Machine-learning estimates, not calculations

crystal  theory  remark  ideal work of separation [J/m2]
MgV2O6 (10-1) [C2/m] on CaAgAs (10-10) [P-62m]  ML-predicted r²SCAN+rVV10  -  1.14
Sr3V2O8 (01-12) [R-3m] on ZrSe3 (001) [P21/m]  ML-predicted r²SCAN+rVV10  -  0.32
TiW (111) [Fd-3m] [bcc (111)] on Be (0001) [P63/mmc]  ML-predicted r²SCAN+rVV10  -  4.11
P-3m1 HfTe2(0001) on P63mc InN(10-10)  ML-predicted r²SCAN+rVV10  this method failed a lab check: work of separation  0.53
Pm-3m Ti3AlC(100) on P63/m PrBr3(10-11)  ML-predicted r²SCAN+rVV10  this method failed a lab check: work of separation  0.84
P6/mmm HfB2(10-11) on Pbcn FeAl3Si2(100)  ML-predicted r²SCAN+rVV10  -  2.78
Ru2Si (001) [Pnma] on VH2 (111) [Fm-3m]  ML-predicted r²SCAN+rVV10  -  2.9
CuZn (110)–Sr-terminated SrZrO3 (101) interface  ML-predicted r²SCAN+rVV10  this method failed a lab check: a work of adhesion's change between two substrates  1.08
La2O2Te (102) [I4/mmm] on CaZn2P2 (10-11) [P-3m1]  ML-predicted r²SCAN+rVV10  -  0.68
CoAl (110)–B-terminated MoB2 (0001) interface  ML-predicted r²SCAN+rVV10  this method has passed no lab check, and failed one on pairs that react  3.82
LiGa (111) [Fd-3m] on Ta (110) [Im-3m]  ML-predicted r²SCAN+rVV10  -  2.23
CsH (110) [Fm-3m] on Sr2B2O5 (001) [P21/c]  ML-predicted r²SCAN+rVV10  -  0.47
Zr3Te (100) [I-4] on LaPt2 (100) [Fd-3m]  ML-predicted r²SCAN+rVV10  -  3.07
LiTl (110) [Pm-3m] on WP2 (010) [Cmc21]  ML-predicted r²SCAN+rVV10  -  1.3
Pt2Ge3 (100) [Pnma] on Pd2B (010) [Pnnm]  ML-predicted r²SCAN+rVV10  -  2.62
VTc (100) [Pm-3m] on VP (10-10) [P63/mmc]  ML-predicted r²SCAN+rVV10  -  3.91